Machine-learning estimates for real and hypothetical materials:

ML-r2SCAN+rVV10 gives F-43m AlP(100) on P63/mmc K3P(10-10), fit 2 (remark: this method failed a lab check) a work of separation of 1.06 J/m². ML-r2SCAN+rVV10 gives tetragonal barium orthostannate (001) grown on tetragonal niobium phosphide (001) (remark: this method failed a lab check) a work of separation of 1.61 J/m². ML-r2SCAN+rVV10 predicts that cubic YPt$_{3}$(110) grown on rhombohedral RbPrSe$_{2}$(0001) (remark: this method failed a lab check) has a work of separation of 0.68 J/m². ML-r2SCAN+rVV10 gives hexagonal InGaO$_{3}$(0001) grown on cubic titanium monoxide (100) (remark: this method failed a lab check) a work of separation of 3.32 J/m².